Estimates, from a fitted model

# ML-estimated highest phonon frequency [cm⁻¹]; ML-estimated formation enthalpy [eV/atom]; ML-estimated volume per atom [Å³/atom]; ML-estimated characteristic Debye temperature [kelvin]
Nb$_2$S$_4$SnZn [Pmn2$_1$, orthorhombic] | 394 -1.00 19.59 298
Pt$_{0.25}$Ir$_{0.75}$O$_2$ | 765 -0.76 10.80 410
LiS | 518 -1.14 16.98 401
HoO$_4$Sb | 769 -2.70 12.58 425
Na2MgIn2Te4S | 324 -0.81 30.2 165
Ta$_{0.8}$W$_{0.2}$Cl$_5$ | 443 -1.34 26.5 147
C$_2$CsLiPd [P$\bar{3}$m1, trigonal] | 1951 -0.08 22.4 215
Ir$_2$La$_2$O$_7$ | 647 -2.30 12.71 391
ClCu$_3$S$_3$Se | 389 -0.34 19.39 259
Ga$_{0.99}$Bi$_{0.01}$ | 232 -0.05 19.43 295
Ba$_2$Y$_{0.75}$Ho$_{0.25}$NbO$_6$ | 812 -3.43 15.00 449
Cs1.68K1.32TaO8 | 866 -1.63 17.34 214
As$_3$Br$_{19}$K$_2$Sn$_4$ | 246 -0.83 33.9 126
GdK$_2$Mn$_3$O$_8$ | 667 -2.35 12.10 470
BaMnH9 | 2015 -0.18 9.97 346
Al$_3$PSe$_3$ | 453 -1.01 23.3 302